Rough figures, taken from calculations and perturbed at random.

The n-SBH change that approximate HSE06 + spin-orbit coupling assigns to S in a void of the film (site 3, with 3 Ti, 1 Ge and 3 Si as neighbours) at a contact of amorphous Ti0.50(Si,Ge)0.50 on Si0.5Ge0.5, sample 10 is about -0.1 eV.
Evaluating the n-SBH change for the In-for-Ge substitution at plane 2, site 3 (2 Ge + 2 Si coordination) in a-Ti0.50(Si,Ge)0.50-on-Si0.5Ge0.5 contact sample 19 with approximate r2SCAN (Ansatz, unrelaxed, spin orbit: False) gives 0.3 eV.
The approximate r2SCAN (Ansatz, on VASP's structure, k points: 4) prediction for the n-SBH change of Ga for Si in plane 1 (site 1, with 2 Ge and 2 Si as neighbours) at a contact of amorphous Ti0.50(Si,Ge)0.50 on Si0.5Ge0.5, sample 13 is 0.12 eV.
Turning to B for Si in plane 2 (site 2, with 1 Ti and 4 Si as neighbours) at a contact of amorphous Ti0.50Si0.50 on Si, sample 26, the approximate HSE06 (VASP, unrelaxed, k points: 2) n-SBH change amounts to 0.17 eV.
The approximate r2SCAN (Ansatz, on VASP's structure, k points: 4, spin orbit: False) n-SBH change for Sn for Si in plane 4 (site 1, with 2 Ge and 2 Si as neighbours) at a contact of amorphous Ti0.50(Si,Ge)0.50 on Si0.5Ge0.5, sample 13 is about 0.0 eV.
The value we adopt for the approximate HSE06 (VASP, unrelaxed, k points: 2) n-SBH change of substitutional Ga on Si site 2 (2 Ge and 2 Si neighbors) in layer 2 of the a-Ni0.50(Si,Ge)0.50/Si0.5Ge0.5 interface (sample 1) is 0.40 eV.
For reference, the approximate r2SCAN (VASP, relaxed) n-SBH change for Sn_i in the a-Ti0.33Si0.67 layer of a contact to Si (site 2, coordination 2 Ti + 6 Si, sample 3) is about -0.23 eV.
This section concerns the Si/amorphous Ti0.50Si0.50 interface (sample 11) with P in place of Si at site 1 of layer 2 (neighboring atoms: 1 Ti and 4 Si), whose n-SBH change in approximate HSE06 + spin-orbit coupling is about -0.1 eV.
In the case of the B dopant occupying Si site 7 in the film of an a-Ti0.33(Si,Ge)0.67-on-Si0.5Ge0.5 contact (coordination 4 Ti + 2 Ge + 2 Si, sample 4), the n-SBH change from approximate r2SCAN (VASP, relaxed) is -0.21 eV.
